Rough figures, taken from calculations and perturbed at random.

Based on approximate DFT-r2SCAN, the upper bound on the migration barrier (within the (1 0 0) plane) for Ni migration by the interstitial mechanism in Si2N2O (Cmc21, orthorhombic, charge +1, unpaired electrons: 1) is estimated at about 2.50 eV.
In the case of Ca_{i} migration in ordered ferroelectric ZrHfO4 (Pc, doubly positive) (remark: r2SCAN's barrier changed by +0.34 eV from the smaller supercell to the larger, so it may not be converged in the cell's size), the upper bound on the migration barrier (within the (0 1 0) plane) from approximate DFT-r2SCAN is about 2.00 eV.
Next is Mn migration by the interstitial mechanism in InGaZnO4 (P2/m, ordered crystalline, charge +3, unpaired electrons: 4) (remark: In r2SCAN a form with the displaced host atom further from the guest, or the host further rearranged, lies up to 0.1 eV below the lowest compact form), where approximate DFT-r2SCAN puts the upper bound on the migration barrier (within the (0 0 1) plane) at about 1.7 eV.
Evaluating the upper bound on the migration barrier (in all three dimensions) for Zn_{i} migration in wurtzite AlN (P6_3mc, net charge 0) with approximate DFT-r2SCAN gives 2.41 eV.
